Estimates for ideal, clean interfaces

| compound | method | remark | result |
|---|---|---|---|
| film of P4₂/mnm NiF₂ (100) on P4₂/mnm MgTa₂O₆ (100) | surrogate r2SCAN+rVV10 | - | ideal work of separation (W_sep) 2.3 J/m^2 |
| Pmc21 AlGaN2(100) [wurtzite (11-20)] on C2/c Ta2O5(100) | surrogate r2SCAN+rVV10 | - | ideal work of separation (W_sep) 2.7 J/m^2 |
| film of Pnma PtGe (001) on Cmcm CrB (021) | surrogate r2SCAN+rVV10 | - | ideal work of separation (W_sep) 3.6 J/m^2 |
| film of Fm3̄m Au (100) on Fm3̄m NbN (100) | surrogate r2SCAN+rVV10 | - | ideal work of separation (W_sep) 1.9 J/m^2 |
| film of Pnma NiGe (101) on P6/mmm YSi₂ (101̄1) | surrogate r2SCAN+rVV10 | - | ideal work of separation (W_sep) 2.4 J/m^2 |
| film of Cmcm ZrTe₅ (010) on Pm3̄m HoRh (111) | surrogate r2SCAN+rVV10 | - | ideal work of separation (W_sep) 1.9 J/m^2 |
| film of Pmmn Cu₃Sn (100) on Im3̄m Nb (100) | surrogate r2SCAN+rVV10 | - | ideal work of separation (W_sep) 3.2 J/m^2 |
| Co(0001) on SrMoO4(001) (scheelite structure) | surrogate r2SCAN+rVV10 | this method failed a lab check: a work of adhesion's change between two substrates | separation work 1 J/m^2 |
| film of F4̄3m AlAs (110) on Pnma Sb₂Se₃ (101) | surrogate r2SCAN+rVV10 | - | ideal work of separation (W_sep) 0.8 J/m^2 |
| film of P3̄1c Ti₃O (0001) on Pm3̄m Cu₃Au (111) | surrogate r2SCAN+rVV10 | - | ideal work of separation (W_sep) 4 J/m^2 |
| film of P3̄m1 Ag₂F (011̄1) on I4₁/amd CaCrO₄ (110) | surrogate r2SCAN+rVV10 | this method failed a lab check: work of separation | ideal work of separation (W_sep) 0.8 J/m^2 |
| film of Fm3̄m GeTe (110) on I4/mmm PbF₄ (001) | surrogate r2SCAN+rVV10 | - | ideal work of separation (W_sep) 1.4 J/m^2 |
| film of Pca2₁ HfO₂ (210) on Cmc2₁ Si₂N₂O (100) | surrogate r2SCAN+rVV10 | - | ideal work of separation (W_sep) 3.3 J/m^2 |
| film of Im3̄m K (110) on Immm Na₂PtO₂ (011) | surrogate r2SCAN+rVV10 | this method failed a lab check: work of separation | ideal work of separation (W_sep) 0.3 J/m^2 |
| film of Cmcm YGe (010) on P6₃/mmc TaS₂ (0001) | surrogate r2SCAN+rVV10 | - | ideal work of separation (W_sep) 2.3 J/m^2 |
| P-3m1 SiTe2(0001) on R-3m AgInO2(01-12) | surrogate r2SCAN+rVV10 | this method failed a lab check: work of separation | ideal work of separation (W_sep) 0.5 J/m^2 |
| F-43m NiMnSb(111) on Fm-3m Al(100) | surrogate r2SCAN+rVV10 | - | ideal work of separation (W_sep) 2.6 J/m^2 |
| film of P6₃/mmc Nb₄AlC₃ (0001) on C2/m Nb₆C₅ (111̄) | surrogate r2SCAN+rVV10 | - | ideal work of separation (W_sep) 3.9 J/m^2 |
| film of P4/mbm Nb₃Si₂ (110) on P6/mmm YCu₅ (101̄0) | surrogate r2SCAN+rVV10 | - | ideal work of separation (W_sep) 3.5 J/m^2 |
| film of R3̄c Fe₂O₃ (101̄1) on Fm3̄m CaO (100) | surrogate r2SCAN+rVV10 | - | ideal work of separation (W_sep) 1.3 J/m^2 |
| film of Pm3̄m VTc (110) on P6₃/mmc Ti₂AlN (0001) | surrogate r2SCAN+rVV10 | - | ideal work of separation (W_sep) 5.3 J/m^2 |
| Pm-3m PrB6(111) on R-3m B13C2(0001) | surrogate r2SCAN+rVV10 | - | ideal work of separation (W_sep) 3.3 J/m^2 |
| film of Fd3̄m LaPt₂ (100) on Pnma CoB (110) | surrogate r2SCAN+rVV10 | - | ideal work of separation (W_sep) 3.1 J/m^2 |
| film of P4₂/mnm RuO₂ (110) on Pm3̄m NdZn (110) | surrogate r2SCAN+rVV10 | - | ideal work of separation (W_sep) 3.9 J/m^2 |